formula  symmetry  functional  result
trigonal In₈V₆Al₄O₃₃  P3c1  ML-r2SCAN  static relative permittivity 11
orthorhombic ordered BeGe₀.₅Sn₀.₅N₂  Pnma  ML-r2SCAN, averaged at 300 K, over all directions  average effective mass of holes 1.2 m_e
Ag16AuB15O32  P1  ML-r2SCAN  estimated energy gap 0.9 eV
tetragonal Ti₄O₅  P4₂/nmc  ML-r2SCAN  direction-averaged coefficient of linear thermal expansion (CLTE) at 300 K 7 ×10⁻⁶ K⁻¹